Machine-learning estimates for known or invented materials.

ML-r2SCAN run on tetragonal FeSn2Ni (I-4m2) finished: permittivity at 633 nm (ε1) = -2
ML-r2SCAN run on tetragonal GaMg4Au2 (P42/mnm) finished: permittivity at 633 nm (ε1) = -23
ML-r2SCAN run on Ba2MgGa3Ge4 (P-4m2) finished: permittivity at 633 nm (ε1) = 7
ML-r²SCAN+rVV10 run on Sb5BiAl4 (I4/mmm) finished: permittivity at 633 nm (ε1) = 8
ML-r2SCAN run on cubic NdLiAg4 (F-43m) finished: permittivity at 633 nm (ε1) = -9
ML-r2SCAN run on orthorhombic Ba2ZnSn3 (Cmcm) finished: permittivity at 633 nm (ε1) = 7
ML-r2SCAN run on tetragonal La2Pd4ZnSb3 (P-4m2) finished: permittivity at 633 nm (ε1) = 1
ML-r2SCAN run on cubic Ce4Rh12Si (Im-3m) finished: permittivity at 633 nm (ε1) = 5
ML-r2SCAN run on tetragonal PuTaSi8 (I-4m2) finished: permittivity at 633 nm (ε1) = 7
ML-r2SCAN run on monoclinic Zr10NiSnBi4 (C2) finished: permittivity at 633 nm (ε1) = 2
ML-r2SCAN run on hexagonal SrCa4AgSnPb15 (P-6) finished: permittivity at 633 nm (ε1) = -19
ML-r2SCAN run on orthorhombic TmNb2W (Immm) finished: permittivity at 633 nm (ε1) = -2
ML-r2SCAN run on tetragonal Ca2AgAu4Ga3 (P-4m2) finished: permittivity at 633 nm (ε1) = -14
ML-r2SCAN run on tetragonal SrGa2Be2 (I4/mmm) finished: permittivity at 633 nm (ε1) = 0
ML-r2SCAN run on tetragonal La3AsS2 (P4/nmm) finished: permittivity at 633 nm (ε1) = 2
ML-r2SCAN run on tetragonal Ge2Pt6Y (P42/mnm) finished: permittivity at 633 nm (ε1) = -1